Estimates for ideal, clean interfaces

P63/mmc Be (0001)/P4/mcc NbTe4 (100) interface | ML-estimated r2SCAN+rVV10 | work of separation: 0.55 J/m²
Fe (110)–CrB-type VB (101) interface | ML-estimated r2SCAN+rVV10 (remark: this method has passed no lab check, and failed one on pairs that react) | work of separation: 4.9 J/m²
Fm-3m LaTe (100)/P42/mnm MnF2 (100) interface | ML-estimated r2SCAN+rVV10 (remark: this method failed a lab check: work of separation) | work of separation: 1.07 J/m²
Fm-3m Co2MnSi (111)/Pbcn W2C (101) interface | ML-estimated r2SCAN+rVV10 | work of separation: 4.96 J/m²
P6222 NbGe2(0001) on Fm-3m Au(100) | ML-estimated r2SCAN+rVV10 | work of separation: 2.55 J/m²
I-42d CuBS2 (101)/Ia-3 Dy2O3 (110) interface | ML-estimated r2SCAN+rVV10 | work of separation: 1.27 J/m²
Pnma GdGaO3 (100)/Pnma NaMgF3 (001) interface | ML-estimated r2SCAN+rVV10 | work of separation: 2.15 J/m²
V (110)–C40-type TaSi2 (10−11) interface | ML-estimated r2SCAN+rVV10 (remark: this method has passed no lab check, and failed one on pairs that react) | work of separation: 4.4 J/m²
P6/mmm SrPd5 (0001)/P63/mmc Nb2GaC (0001) interface | ML-estimated r2SCAN+rVV10 | work of separation: 5.28 J/m²
P-3m1 Ti2O (0001)/I4/mmm Tb2O2Te (103) interface | ML-estimated r2SCAN+rVV10 (remark: this method failed a lab check: work of separation) | work of separation: 2.39 J/m²
P6/mmm ZrB2 (0001)/P4/nmm NdSF (001) interface | ML-estimated r2SCAN+rVV10 (remark: this method failed a lab check: work of separation) | work of separation: 2.48 J/m²
Pm-3m TaIr3(100) on P4/nmm BaHCl(101) | ML-estimated r2SCAN+rVV10 (remark: this method failed a lab check: work of separation) | work of separation: 1.45 J/m²
4H SiC(0001)A on R-3m NiBr2(0001) | ML-estimated r2SCAN+rVV10 | work of separation: 0.39 J/m²
P63/mmc Nb2AlC (10-10)/Fm-3m BaS (100) interface | ML-estimated r2SCAN+rVV10 (remark: this method failed a lab check: work of separation) | work of separation: 0.96 J/m²
Fm-3m LaH2(111) on P21/m Nb2Se3(10-1) | ML-estimated r2SCAN+rVV10 | work of separation: 1.49 J/m²
Im-3m Nb (110)/P63/mmc Be (0001) interface | ML-estimated r2SCAN+rVV10 | work of separation: 4.03 J/m²
Fd-3m YIr2(110) on Fd-3m LiGa(110) | ML-estimated r2SCAN+rVV10 | work of separation: 3.09 J/m²
Imm2 Cu2GeTe3 (010)/Pnma GeS (100) interface | ML-estimated r2SCAN+rVV10 (remark: this method failed a lab check: work of separation) | work of separation: 0.33 J/m²
Fd-3m YNi2 (100)/Pm-3m LuMg (110) interface | ML-estimated r2SCAN+rVV10 | work of separation: 2.91 J/m²
Fm-3m HfO2 (111)/Fm-3m PbF2 (111) interface | ML-estimated r2SCAN+rVV10 | work of separation: 1.06 J/m²
P4/nmm Ta2Se (001)/Fm-3m CaF2 (111) interface | ML-estimated r2SCAN+rVV10 (remark: this method failed a lab check: work of separation) | work of separation: 0.34 J/m²
Pm-3n W (100)/R-3m PdCoO2 (01-15) interface | ML-estimated r2SCAN+rVV10 | work of separation: 4.51 J/m²
Pm-3m Ni3Si (100)/Pna21 BeSiN2 (010) interface | ML-estimated r2SCAN+rVV10 (remark: this method failed a lab check: work of separation) | work of separation: 2.9 J/m²
P4/mbm Hf3Si2 (100)/Fm-3m HfN (100) interface | ML-estimated r2SCAN+rVV10 | work of separation: 2.79 J/m²